These calculated values have been blurred a little, so none is exact.

Approximate DFT-r2SCAN | an interstitial H atom at the Si0.75Ge0.25-on-Si(110) interface (incorporated dose: 1.19x10^14 at/cm2) (remark: the alloy is an ordered stand-in) | energy at an interstitial site in the interface with respect to the main interfacial site | 0.0 eV
Approximate DFT-r2SCAN puts the energy required to form a vacancy for vacancy-assisted diffusion of substitutional Ge on Au sites in Au at 0.40 eV.
Note that the approximate DFT-HSE06 (-/2-) thermodynamic transition level above the valence band edge for a defect pair of a Hf-on-Al substitution and a N-on-O substitution in alpha-Al2O3 is 7.61 eV.
For the barrier to long-range migration in three dimensions of vacancy-assisted diffusion of substitutional Al on Ag sites in Ag, approximate DFT-r2SCAN yields 0.50 eV.
The entry for the Si0.75Ge0.25/Si(110) heterojunction with Tl on an interfacial Ge or Si site (incorporated dose: 0.6x10^14 at/cm2) (remark: the alloy is an ordered stand-in) records the approximate DFT-r2SCAN E(solute at interface) − E(solute in bulk Si0.75Ge0.25) as about 0.1 eV.
The value we adopt for the approximate r2SCAN+rVV10 with HSE06 band edges VBO (RuAl2 relative to Li2Se) of Fddd RuAl2(001) on Fm-3m Li2Se(110) is 3.1 eV.
For a defect pair of a Cl-on-Te substitution and a Cl-on-Te substitution in ZnTe, approximate DFT-r2SCAN gives the complex binding energy for (Cl_Te-Cl_Te)^•• formed from Cl_Te^• + Cl_Te^• (energy released on pairing) as about 0.0 eV.
Density functional theory with approximate HSE06 with spin–orbit coupling puts the VBO (GaAs relative to AlAs0.375P0.625) for GaAs/AlAs0.375P0.625 on GaAs(110) at about 0.81 eV.
With approximate DFT-r2SCAN, the (2+/+) thermodynamic transition level above the valence band edge for S on N's site next to Ti on Al's site in wurtzite AlN (P63mc) is about 2.0 eV.
For W5Si3 on Si(111), with segregated Te (remark: this method failed its lab check), the approximate r2SCAN with HSE06 band edges φ_Bp is about 1.36 eV.
For reference, the approximate r2SCAN+rVV10 with HSE06 band edges CBO (LaOBr relative to WTeS) for a LaOBr/WTeS heterobilayer is about 1.8 eV.
Within approximate DFT-r2SCAN, the GB segregation energy at the energetically preferred site for Ba in Pd at 850 K comes to -1.76 eV.
Modelling a defect pair of a S-on-O substitution and a Zr-on-Hf substitution in monoclinic HfO2 (#14) (remark: S_O–Zr_Hf(+6) has rearranged away from the named sites; S_O–Zr_Hf(+6) may not be converged) with approximate DFT-r2SCAN, one finds that the (6+/4+) thermodynamic transition level above the valence band edge is 0.42 eV.
Property: grain boundary segregation energy per defect; system: a (11-22) Ru GB with S solute occupying the substitutional site with less free volume; approximate r2SCAN (Ansatz, relaxing) value: about -0.40 eV.
Evaluating the E_m along [0 0 1] for Co interstitial migration in HfO2 (#29, polar orthorhombic, neutral charge state, unpaired electrons: 1) with approximate DFT-HSE06 gives about 1.78 eV.
When In2Se3-tet on SnSe is treated with approximate r2SCAN+rVV10 with HSE06 band edges, the CBO (In2Se3-tet relative to SnSe) is about -0.94 eV.
The predicted energy at the Al site in the second atomic layer of Al0.25Ga0.75As relative to the main interface site for B in place of Al or Ga at the interface of Al0.25Ga0.75As on GaAs(001) (1.56×10¹⁴ per cm²), using approximate DFT-HSE06, is -0.03 eV.
The migration barrier ΔE_m in all three dimensions (upper limit) that approximate DFT-r2SCAN assigns to C interstitial migration in ZrSiO4 (#141, zircon-type, 4+ charge state) is 2.7 eV.
